Rough figures, taken from calculations and perturbed at random.

The segregation energy per point defect for a Σ = 11 (113) CSL boundary in iridium with one H atom in each of voids 1 and 2 and P in place of the tightly packed Ir atom, according to approximate r²SCAN (VASP, on a learned potential's structure, mesh ang: 32), is about -0.58 eV.
For a system consisting of a Σ5(310) copper grain boundary with C segregated to both interstitial position 2 and the loose substitutional site, and S to the tight substitutional site, the approximate LDA (VASP, on a learned potential's structure, mesh ang: 32) segregation energy per point defect is -0.83 eV.
With the approximate LDA (Quantum ESPRESSO, on a learned potential's structure) functional, the segregation energy per point defect for the (11-22) ruthenium grain boundary containing an interstitial carbon impurity in cavity 1 works out to about -1.1 eV.
Applied to a Σ = 3 (111) boundary in iridium with two Si_Ir defects per 2× cell (one at the large-volume site, one at the small-volume site), approximate LDA (Quantum ESPRESSO, on a learned potential's structure, grain ang: 13, mesh ang: 40) gives the segregation energy per point defect as -0.66 eV.
The predicted segregation energy per point defect for a 2× Cu Σ5(210) grain-boundary supercell with C inserted interstitially at site 2, using approximate HSE06 (Ansatz, on a learned potential's structure, coarse mesh), is about -1.04 eV.
Going by approximate DFT-r2SCAN, the segregation energy per point defect for the Ir Σ7(123) GB with P and C interstitials at sites 2 and 3 respectively should be -1.04 eV.
For the Ru (21-30) GB (configuration 2) with a vacancy at its compressed site, approximate DFT-r2SCAN gives the segregation energy per point defect as about -1.50 eV.
If you need the segregation energy per point defect for a Σ5(310) GB in Cu with Si substituted at the compressed site, approximate DFT-r2SCAN gives -0.29 eV.
Based on approximate LDA (Quantum ESPRESSO, on a learned potential's structure), the segregation energy per point defect for Mo Σ11(332) GB + C (interstitial, site 1) is estimated at about -2.05 eV.
The approximate r²SCAN (Ansatz, on a learned potential's structure, mesh ang: 24, spin orbit: True) functional places the segregation energy per point defect for a Σ13(134) boundary in iridium with carbon occupying interstice 3 and with fluorine and nitrogen replacing the host atoms at the loose and tight sites respectively at about -0.84 eV.
